Formula	Method	Remark	ΔE_c (insulator relative to the semiconductor) [eV]
amorphous Si0.6Nb0.4O2.2 on SiGe	ML-r2SCAN with hybrid band edges	a learned potential made the glass; this method failed a lab check	1.16
amorphous Si0.6Y0.4O1.1Ti0.47 on top of gallium nitride	ML-r2SCAN with hybrid band edges	a learned potential made the glass; this method failed a lab check	1.52
amorphous Sr0.6Zr0.4O1.4 on GaN	ML-r2SCAN with hybrid band edges	a learned potential made the glass; this method failed a lab check	1.67
amorphous Hf0.6Sr0.4O1.6 on 4H-SiC	ML-r2SCAN with hybrid band edges	a learned potential made the glass; this method failed a lab check	0.41
amorphous B0.7Hf0.3ON0.43 on top of gallium nitride	ML-r2SCAN with hybrid band edges	a learned potential made the glass; this method failed a lab check	2.89
amorphous Sm0.6Hf0.4O1.7 on top of SiGe	ML-r2SCAN with hybrid band edges	a learned potential made the glass; this method failed a lab check; 4f levels left out	2.08
amorphous Zr0.7Zn0.3O1.24N0.31 on top of gallium nitride	ML-r2SCAN with hybrid band edges	a learned potential made the glass; this method failed a lab check	0.91
amorphous Pr0.8Zr0.2O1.6 on top of gallium nitride	ML-r2SCAN with hybrid band edges	a learned potential made the glass; this method failed a lab check; 4f levels left out	1.56
amorphous TixGe1−xO2 (x = 0.8) on top of gallium arsenide	ML-r2SCAN with hybrid band edges	a learned potential made the glass; this method failed a lab check	0.85
amorphous Zr0.8Ti0.2O1.71N0.19 on GaN	ML-r2SCAN with hybrid band edges	a learned potential made the glass; this method failed a lab check	0.84
amorphous Lu0.6B0.4O1.5 on top of SiGe	ML-r2SCAN with hybrid band edges	a learned potential made the glass; this method failed a lab check	2.70
amorphous La0.9Ba0.1O1.45 on top of silicon	ML-r2SCAN with hybrid band edges	a learned potential made the glass; this method failed a lab check	1.63
amorphous In0.7Ti0.3O1.65 on top of 4H-SiC	ML-r2SCAN with hybrid band edges	a learned potential made the glass; this method failed a lab check	-1.57
amorphous Si2Y2O7 on top of 1L-MoSe2	ML-r2SCAN with hybrid band edges	a learned potential made the glass; this method failed a lab check	2.53
amorphous Al0.8Zr0.2O1.6 on Ge	ML-r2SCAN with hybrid band edges	a learned potential made the glass; this method failed a lab check	2.83
amorphous In0.5Sr0.5O1.07N0.12 on top of gallium nitride	ML-r2SCAN with hybrid band edges	a learned potential made the glass; this method failed a lab check	-0.46
amorphous Ga0.7Al0.3O1.5 on Ga2AsSb	ML-r2SCAN with hybrid band edges	a learned potential made the glass; this method failed a lab check	0.75
amorphous Al0.5Be0.5O1.07N0.12 on top of 4H-SiC	ML-r2SCAN with hybrid band edges	a learned potential made the glass; this method failed a lab check	1.27
amorphous Hf0.9Si0.1O2 on 4H-SiC	ML-r2SCAN with hybrid band edges	a learned potential made the glass; this method failed a lab check	1.08
amorphous Al0.8La0.2O1.5 on top of 1L-MoS2	ML-r2SCAN with hybrid band edges	a learned potential made the glass; this method failed a lab check	2.84
amorphous Ga0.6Ti0.4O1.7 on top of 1L-MoS2	ML-r2SCAN with hybrid band edges	a learned potential made the glass; this method failed a lab check	1.02
amorphous Al0.8B0.2O0.33N0.78 on monolayer WS2	ML-r2SCAN with hybrid band edges	a learned potential made the glass; this method failed a lab check	1.49
amorphous Hf0.7La0.3O1.35N0.34 on 4H-SiC	ML-r2SCAN with hybrid band edges	a learned potential made the glass; this method failed a lab check	0.31
amorphous Hf2Al2O7 on top of Ga2AsSb	ML-r2SCAN with hybrid band edges	a learned potential made the glass; this method failed a lab check	2.74
amorphous GexSi1−xO2 (x = 0.7) on top of 1L-MoSe2	ML-r2SCAN with hybrid band edges	a learned potential made the glass; this method failed a lab check	0.88
amorphous Be0.5Lu0.5O0.76N0.33 on top of 4H-SiC	ML-r2SCAN with hybrid band edges	a learned potential made the glass; this method failed a lab check	0.37
amorphous In0.6Si0.4O1.7 on top of gallium nitride	ML-r2SCAN with hybrid band edges	a learned potential made the glass; this method failed a lab check	-0.14
amorphous Ta2Te5 on top of gallium nitride	ML-r2SCAN with hybrid band edges	a learned potential made the glass; this method failed a lab check	0.88
amorphous Lu0.7Zn0.3O1.35 on top of 4H-SiC	ML-r2SCAN with hybrid band edges	a learned potential made the glass; this method failed a lab check	-0.51
amorphous P2Zr2O9 on GaAs	ML-r2SCAN with hybrid band edges	a learned potential made the glass; this method failed a lab check	2.57
amorphous Ge0.9Bi0.1O1.42N0.35 on top of gallium nitride	ML-r2SCAN with hybrid band edges	a learned potential made the glass; this method failed a lab check	0.79
amorphous Ga0.6Ca0.4O1.3 on top of silicon	ML-r2SCAN with hybrid band edges	a learned potential made the glass; this method failed a lab check	0.33